KHo2CuO4 (space group P-3m1) / ML-HSE06 / high-frequency dielectric constant: 3.63
Sc2S3 (space group R-3m) / ML-r2SCAN and r2SCAN+rVV10 / high-frequency dielectric constant: 6.38
Bi2Ca2Te5 (space group P-3m1) / ML-r2SCAN / electronic dielectric permittivity εel (r2SCAN meta-GGA): 12.2
Lu3O6Y (space group R-3) / ML-HSE06 / high-frequency dielectric constant: 3.57
BaGeTe3 (space group P21/c) / ML-r2SCAN / high-frequency dielectric constant: 9.2
Gd2Ti3O9 (space group P63/mcm) / ML-HSE06, on the structure from r2SCAN / high-frequency dielectric constant: 4.72
Cd2Cu2GeIn4S10 (space group Cc) / ML-r2SCAN / electronic dielectric permittivity εel (r2SCAN meta-GGA): 7.81
BKTe3 (space group P21/c) / ML-HSE06 / high-frequency dielectric constant: 6.38
Al2Ti4O10(O2) (space group P-1) / ML-r2SCAN and r2SCAN+rVV10 / high-frequency dielectric constant: 4.91
CdLi2O2 (space group Immm) / ML-HSE06 / high-frequency dielectric constant: 3.58
ThTe2Se6 (space group P-6) / ML-r2SCAN and r2SCAN+rVV10 / high-frequency dielectric constant: 11.3
K3AgBr2F6 (space group P21/c) / ML-HSE06, on the structure from r2SCAN+rVV10 / ion-clamped dielectric constant from the HSE06 hybrid functional: 2.66